{"formula": "TaNO", "sg": "R-3m", "case": "(0001) facet, from the bulk band edges", "xc": "ML-r²SCAN+rVV10", "ionization energy [eV]": 7.66}
{"formula": "CaMg2Co2", "sg": "I4/mmm", "xc": "ML-r²SCAN", "predicted band gap [eV]": 0.00}
{"formula": "junction between LaIn0.75Al0.25O3 and silver antimonate, pseudomorphic on Ba0.5Pb0.5TiO3(001)", "xc": "an ML model of a dielectric-dependent hybrid + SOC", "remark": "this method failed a lab check", "hole barrier from the first layer into the second [eV]": -0.46}
{"formula": "ordered Mg0.5Cd0.5SiP2", "sg": "I-4", "case": "Zn_Cd center", "xc": "ML-DD-RSH-CAM", "remark": "further charges may be stable", "transition level above valence band (+1/0) [eV]": 0.01}
{"formula": "Mg3Pd7P2", "sg": "C222", "xc": "ML-r²SCAN", "plasma frequency [eV]": 3.50}
{"formula": "melt-quenched amorphous As–Sb–Te (40 at.% As, 23 at.% Sb and 37 at.% Te)", "xc": "ML-r²SCAN with HSE06's shift", "remark": "a learned potential made the glass; this method failed a lab check", "predicted Tauc gap [eV]": 0.56}
{"formula": "LuRu on amorphous HfO2", "xc": "ML-r²SCAN", "remark": "a learned potential made the glass; this method failed a lab check", "effective work function [eV]": 3.48}
{"formula": "VNi3(001) (I4/mmm)/lanthanum aluminate (01-12) (R-3c) interface", "xc": "ML-r²SCAN+rVV10 with HSE06 band edges", "remark": "this method failed a lab check", "electron barrier [eV]": 2.11}